# Output of a DFT surrogate

Co7Ni2Ir (C2/m, monoclinic)
functional: ML-DFT-r2SCAN
ρ(300 K): 8.6 μΩ cm

CsS2Al9 (Cmcm, orthorhombic)
functional: ML-DFT-r2SCAN
rigidity modulus: 26.3 GPa

Ge/AlAs0.9375P0.0625 on GaAs(001)
functional: ML-HSE06 + spin-orbit coupling
remark: this method failed a lab check
conduction band discontinuity ΔE_c (positive if higher in AlAs0.9375P0.0625): -0.05 eV

N in hcp Co at 400 K
functional: ML-DFT-r2SCAN
intergranular segregation free energy: -0.58 eV

Y5C3P2 (R-3m, rhombohedral)
functional: ML-DFT-PBEsol
ρ(300 K): 59 μΩ cm

Fe9P2Ir2Rh5 (P2/m, monoclinic)
functional: ML-r2SCAN, quasi-harmonic to first order
mean linear thermal expansion coefficient at room temperature from r2SCAN: 9.8 ×10⁻⁶ K⁻¹

Sr2BeAs2 (P42/mcm, tetragonal)
functional: ML-r2SCAN and r2SCAN+rVV10
high-frequency dielectric constant: 8.0

RbLi5(PO4)2 (C2/m, monoclinic)
functional: ML-DFT-r2SCAN
remark: without LO-TO splitting
ω_max(Γ): 1112 1/cm

amorphous Si0.14As0.07Se0.79
functional: ML-r2SCAN+D3
remark: a learned potential made the glass
formation energy per atom (ΔE_f): -0.13 eV atom⁻¹

Ni(111) on OsO2(110) (rutile structure)
functional: ML-r2SCAN+rVV10
remark: this method failed a lab check
W_sep: 2.55 J/m2

1L-BiOCl on a TiSe2 electrode
functional: ML-r2SCAN+rVV10
unrelaxed work of separation W_sep: 0.22 J/m2

SrNpCuSe2S (Cmcm, orthorhombic)
functional: ML-r2SCAN+rVV10
remark: without LO-TO splitting
ω_max(Γ): 276 1/cm

Ag3NbO4 (C2/c), (11-1) surface
functional: ML-DFT-r2SCAN
VBM depth below vacuum: 5.61 eV

Ni2W3P (R-3m, rhombohedral), (01-12)-oriented surface
functional: ML-DFT-r2SCAN
γ_surf: 2.66 J/m2

C (P63/mmc, hexagonal), dilute-limit Sc incorporation
functional: ML-r2SCAN+rVV10
solution enthalpy referenced to the pure solute element: 5.05 eV

MnAlBO5 (Pnma, orthorhombic)
functional: ML-r2SCAN+U
effective hole mass: 3.09 m0

InNi5SbIrO13 (Imma, orthorhombic)
functional: ML-r2SCAN+U
predicted energy band gap: 0.00 eV

Te2O3F2 (P-1, triclinic), H_i defect
functional: ML-r2SCAN+rVV10 with HSE06 band edges
remark: further charges may be stable
(+/0) charge transition level above the VBM: 3.43 eV

amorphous Ga18Si10Te41Se31
functional: ML-r2SCAN+D3
remark: a learned potential made the glass
formation energy per atom (ΔE_f): -0.23 eV atom⁻¹

ScRh on top of CdZnTe2(001)
functional: ML-DFT-r2SCAN
specific interfacial energy: 0.44 J/m2

Ti3Al(0001) [P63/mmc] with a Pd(100) [Fm-3m] overlayer
functional: ML-r2SCAN+rVV10
remark: this method failed a lab check
W_sep: 5.74 J/m2

amorphous Cu47Ge27Y22Zr4 oxide
functional: ML-r2SCAN+rVV10
remark: a learned potential made the glass
formation energy per atom (E_form): -2.19 eV atom⁻¹

La3BiO4Br4 (Pmm2, orthorhombic)
functional: ML-r2SCAN+rVV10
effective hole mass: 2.19 m0

Y2Au3In8Al6 (R-3m, rhombohedral)
functional: ML-DFT-r2SCAN
unscreened plasma frequency ω_p from the r²SCAN functional: 4.12 eV